Surrogate-model predictions

When Pnma Ba3GeO(010) on Fm-3m CaO(100) is calculated with surrogate r2SCAN+rVV10, the work of separation per unit area is 0.6 J m-2. We ran surrogate r2SCAN+rVV10 on tetragonal Ca<sub>4</sub>Bi<sub>2</sub>O(001) grown on cubic SiC<sub>2</sub>N<sub>4</sub>(100) and found that its work of separation per unit area is 0.8 J m-2. When cubic TmMg(100) grown on rhombohedral Sr<sub>2</sub>NI(11-20) is calculated with surrogate r2SCAN+rVV10 (remark: this method failed a lab check: work of separation), the work of separation per unit area is 1.2 J m-2. When hexagonal LaZn<sub>5</sub>(0001) grown on cubic Mg<sub>2</sub>Si(111) is calculated with surrogate r2SCAN+rVV10 (remark: this method failed a lab check: work of separation), the work of separation per unit area is 1.3 J m-2. We ran surrogate r2SCAN+rVV10 on cubic Rh(110) grown on cubic LuRh<sub>2</sub>(111) and found that its work of separation per unit area is 4.3 J m-2. We ran surrogate r2SCAN+rVV10 on rhombohedral RbTmO<sub>2</sub>(10-14) grown on cubic Cs<sub>2</sub>TeCl<sub>6</sub>(110) and found that its work of separation per unit area is 0.4 J m-2. We ran surrogate r2SCAN+rVV10 on the LiAlO<sub>2</sub>(100) (γ-LiAlO2 structure)/Ta(110) interface (remark: this method failed a lab check: a work of adhesion's change between two substrates) and found that its interface separation energy is 1.2 J m-2. When hexagonal Ti<sub>5</sub>Si<sub>3</sub>(0001) grown on cubic Cs<sub>2</sub>PbCl<sub>6</sub>(111) is calculated with surrogate r2SCAN+rVV10 (remark: this method failed a lab check: work of separation), the work of separation per unit area is 2.4 J m-2.